Properties predicted by machine learning for possibly hypothetical materials:

Formula; Space group; Functional; ε2 at 3 eV excluding the intraband (Drude) term
V₂In₃Te₂Mo₂Rh₄; R3̄m; ML-r2SCAN; 20.1
MgCrCoGa; Pmmm; ML-r2SCAN; 15.3
Ti₅Mn₄Al; P4/m; ML-r2SCAN; 21.2
NiAl2Zr; Pnma; ML-r2SCAN; 16.5
Zr₂YO; R3m; ML-r2SCAN; 11.4
Sr₄Cu₂Zn₃; C2/m; ML-r2SCAN; 4.40
ordered Zr₀.₇₅Ti₀.₂₅Tl₂; R3m; ML-r2SCAN; 18.5
Ag2MnAl; Fm-3m; ML-r2SCAN; 10.4
Al₁₂Re₅Ni₂P₂; Imm2; ML-r2SCAN; 14.6
Ba₂PdSc₄Ge₃; P4̄m2; ML-r2SCAN; 11.9
TaNi₂Cu; Pmmn; ML-r2SCAN; 22.2
Th2HfIr; Cmcm; ML-r2SCAN; 13.1
Ba2PtAuBi2; P-6m2; ML-r2SCAN+rVV10; 7.9
CaMg2Pt2Al2; R-3m; ML-r2SCAN; 6.41
Nb₂Ni₂C₃N; P4/mmm; ML-r2SCAN; 13.7
Eu₆Nb₂Cu₁₂Ni₃Sb₁₆; Cm; ML-r2SCAN; 14.1